Machine-learning estimates, not calculations

Pb (001) on top of molybdenum disilicide-type WSi2 (101)
functional: ML-predicted r2SCAN+rVV10
remark: this method has passed no lab check, and failed one on pairs that react
work of separation: 1.4 J/m²

WC (10-11)/SrAu2O4 (112) stack
functional: ML-predicted r2SCAN+rVV10
remark: this method failed a lab check: work of separation
work of separation: 4.27 J/m²

hexagonal YSi2 (10-11)/LiGa (111) stack
functional: ML-predicted r2SCAN+rVV10
work of separation: 1.17 J/m²

Be (10-10)/YZn (100) stack
functional: ML-predicted r2SCAN+rVV10
work of separation: 3.18 J/m²

Ti2Se (010)/body-centered cubic W (111) stack
functional: ML-predicted r2SCAN+rVV10
work of separation: 3.99 J/m²

AlB2 (10-12)/AuI (001) stack
functional: ML-predicted r2SCAN+rVV10
remark: this method failed a lab check: work of separation
work of separation: 0.41 J/m²

P6/mmm NdGa2(0001) on Pm-3m VIr3(100)
functional: ML-predicted r2SCAN+rVV10
work of separation: 4.21 J/m²

Im-3m Ta(110) on P63/mmc Na3As(0001)
functional: ML-predicted r2SCAN+rVV10
remark: this method failed a lab check: work of separation
work of separation: 1.17 J/m²

Fm-3m Pt(110) on Fm-3m KCl(110)
functional: ML-predicted r2SCAN+rVV10
remark: this method failed a lab check: work of separation
work of separation: 0.64 J/m²

P63/mmc Ti(10-10) on I4/mmm La2BiO2(103)
functional: ML-predicted r2SCAN+rVV10
work of separation: 2.31 J/m²

ScB2 (0001)/LaRh (001) stack
functional: ML-predicted r2SCAN+rVV10
work of separation: 4.15 J/m²

HfTe2 (0001)/Ba2ZnBi2 (110) stack
functional: ML-predicted r2SCAN+rVV10
remark: this method failed a lab check: work of separation
work of separation: 0.51 J/m²

HfSi2 (021)/In (110) stack
functional: ML-predicted r2SCAN+rVV10
work of separation: 1.33 J/m²

MoSi2 (001)/LiO (10-10) stack
functional: ML-predicted r2SCAN+rVV10
remark: this method failed a lab check: work of separation
work of separation: 0.69 J/m²

KHgF3 (110)/Li2AgSb (110) stack
functional: ML-predicted r2SCAN+rVV10
work of separation: 2.19 J/m²

MoP (0001)/InGaSb2 (100) [zincblende (110)] stack
functional: ML-predicted r2SCAN+rVV10
remark: this method failed a lab check: work of separation
work of separation: 2.75 J/m²

Ti3AlC2 (0001)/YSb (100) stack
functional: ML-predicted r2SCAN+rVV10
work of separation: 2.43 J/m²

WC (10-10)/CdSiAs2 (110) stack
functional: ML-predicted r2SCAN+rVV10
remark: this method failed a lab check: work of separation
work of separation: 1.7 J/m²

P6/mmm TaB2(10-12) on Amm2 BaTiO3(100)
functional: ML-predicted r2SCAN+rVV10
remark: this method failed a lab check: work of separation
work of separation: 2.3 J/m²

Zr3Te (100)/LaRh (010) stack
functional: ML-predicted r2SCAN+rVV10
work of separation: 2.05 J/m²

Mo3Si (110)/Mg (0001) stack
functional: ML-predicted r2SCAN+rVV10
work of separation: 2.57 J/m²

Y3Ge4 (001)/CaZn2P2 (0001) stack
functional: ML-predicted r2SCAN+rVV10
remark: this method failed a lab check: work of separation
work of separation: 1.36 J/m²

GaAs (110)/PbBrF (001) stack
functional: ML-predicted r2SCAN+rVV10
work of separation: 0.19 J/m²

HfRu (100)/IrO2 (100) stack
functional: ML-predicted r2SCAN+rVV10
work of separation: 5.83 J/m²

body-centered cubic W (100)/Ge4As2Te7 (0001) stack
functional: ML-predicted r2SCAN+rVV10
remark: this method failed a lab check: work of separation
work of separation: 2.92 J/m²

Sr2Nb2O7 (010)/Ba2ZnO3 (001) stack
functional: ML-predicted r2SCAN+rVV10
work of separation: 0.71 J/m²

Au (001) on top of anti-anatase-type Mo2N (001)
functional: ML-predicted r2SCAN+rVV10
remark: this method has passed no lab check, and failed one on pairs that react
work of separation: 2.74 J/m²

Hg3S2Cl2 (100)/RbPrSe2 (10-14) stack
functional: ML-predicted r2SCAN+rVV10
work of separation: 0.77 J/m²

ZrAl3 (001)/MgAs4 (100) stack
functional: ML-predicted r2SCAN+rVV10
remark: this method failed a lab check: work of separation
work of separation: 1.54 J/m²

NbC (100)/CaBr2 (100) stack
functional: ML-predicted r2SCAN+rVV10
remark: this method failed a lab check: work of separation
work of separation: 0.34 J/m²

I4/mcm W2B(001) on Pm-3m ScF3(100)
functional: ML-predicted r2SCAN+rVV10
remark: this method failed a lab check: work of separation
work of separation: 0.95 J/m²

Pd (110)/ε-GaSe (0001) stack
functional: ML-predicted r2SCAN+rVV10
remark: this method failed a lab check: work of separation
work of separation: 1.15 J/m²